Machine-learning estimates, not calculations

{"compound": "rhombohedral NaRhO2(0001)/hexagonal AlN(0001)A interface", "method": "surrogate r²SCAN+rVV10", "work of separation [J/m²]": 1.49}
{"compound": "MnP-type IrSi(011) with an Ir(001) overlayer", "method": "surrogate r²SCAN+rVV10", "remark": "this method has passed no lab check, and failed one on pairs that react", "work of separation [J/m²]": 4.48}
{"compound": "Im-3m W(111) on P63/mmc NiSb(10-10)", "method": "surrogate r²SCAN+rVV10", "work of separation [J/m²]": 3.12}
{"compound": "rutile IrO2(101)/monoclinic Te2O5(10-1) interface", "method": "surrogate r²SCAN+rVV10", "remark": "this method failed a lab check: work of separation", "work of separation [J/m²]": 2.19}
{"compound": "pyrite-type PdSb2(111)/cubic Pd13Te3(111) interface", "method": "surrogate r²SCAN+rVV10", "work of separation [J/m²]": 3.04}
{"compound": "monoclinic CuAl(10-1)/cubic KMgF3(100) interface", "method": "surrogate r²SCAN+rVV10", "remark": "this method failed a lab check: work of separation", "work of separation [J/m²]": 0.64}
{"compound": "trigonal HfTe2(0001)/tetragonal CuGaSe2(101) interface", "method": "surrogate r²SCAN+rVV10", "remark": "this method failed a lab check: work of separation", "work of separation [J/m²]": 0.23}
{"compound": "Pm-3m NdZn(110) on Ia-3 Dy2O3(110)", "method": "surrogate r²SCAN+rVV10", "remark": "this method failed a lab check: work of separation", "work of separation [J/m²]": 1.82}